Learned estimates of DFT results for possibly hypothetical materials (not first-principles results)

| Crystal | Functional | Wad (unrelaxed) [J/m²] |
|---|---|---|
| RhTe₂/single-layer InSe | ML-r²SCAN+rVV10 | 0.29 |
| RhTe₂/single-layer ZrNCl | ML-r²SCAN+rVV10 | 0.22 |
| monolayer Sb2Te3 on Ni(111) | ML-r²SCAN+rVV10 | 1.55 |
| Au (110)/single-layer SnSe | ML-r²SCAN+rVV10 | 1.10 |
| Nb (110)/single-layer MoSe₂ | ML-r²SCAN+rVV10 | 1.70 |
| Ca₂N/single-layer SnSe | ML-r²SCAN+rVV10 | 2.29 |
| monolayer WSi2N4 on Ag(111) | ML-r²SCAN+rVV10 | 0.45 |
| PdBi₂/single-layer GeSe | ML-r²SCAN+rVV10 | 0.45 |
| PdBi₂/single-layer α-In₂Se₃ (tetrahedral In down) | ML-r²SCAN+rVV10 | 0.32 |
| NbS₂/single-layer GaSe | ML-r²SCAN+rVV10 | 0.27 |
| VTe₂/single-layer GaSe | ML-r²SCAN+rVV10 | 0.25 |
| RhTe₂/single-layer MoSe₂ | ML-r²SCAN+rVV10 | 0.33 |
| Mg (101̄0)/single-layer SnS | ML-r²SCAN+rVV10 | 0.66 |
| Re (0001)/single-layer α-In₂Se₃ (octahedral In down) | ML-r²SCAN+rVV10 | 2.92 |
| monolayer ZrSe2 on NbS2 | ML-r²SCAN+rVV10 | 0.27 |
| monolayer MoSe2 on ZrSiS | ML-r²SCAN+rVV10 | 0.30 |
| monolayer ZrS3 on Pt(100) | ML-r²SCAN+rVV10 | 2.35 |
| Ni (111)/single-layer ZrSe₂ | ML-r²SCAN+rVV10 | 1.33 |
| Au (111)/single-layer GeSe | ML-r²SCAN+rVV10 | 0.89 |
| CoSi₂ (111)/single-layer BiOI | ML-r²SCAN+rVV10 | 0.28 |
| Ir (110)/single-layer GaS | ML-r²SCAN+rVV10 | 1.43 |
| TaSe₂/single-layer SnS₂ | ML-r²SCAN+rVV10 | 0.24 |
| Ti₃C₂Cl₂/single-layer MoSSe (S side down) | ML-r²SCAN+rVV10 | 0.29 |
| Pt (110)/single-layer BiOBr | ML-r²SCAN+rVV10 | 0.72 |
| Ir (100)/single-layer WS₂ | ML-r²SCAN+rVV10 | 1.66 |
| Ru (101̄1)/single-layer WSSe (Se side down) | ML-r²SCAN+rVV10 | 1.33 |
| AuAl₂ (111)/single-layer TiS₃ | ML-r²SCAN+rVV10 | 1.66 |
| Al (110)/single-layer BiOBr | ML-r²SCAN+rVV10 | 0.31 |
| Au (100)/single-layer PtTe₂ | ML-r²SCAN+rVV10 | 1.06 |
| HfSiS/single-layer MoSSe (Se side down) | ML-r²SCAN+rVV10 | 0.30 |
| Ti₂CCl₂/single-layer WSe₂ | ML-r²SCAN+rVV10 | 0.29 |
| monolayer Sb2Te3 on Zn(0001) | ML-r²SCAN+rVV10 | 0.49 |